Surrogate-model predictions

{"compound": "SiC (silicon carbide)", "space_group": "F-43m", "system": "migration of the W_Si–V_Si pair, 3C, q = +1", "method": "surrogate DFT-HSE06", "migration barrier [eV]": 5.83}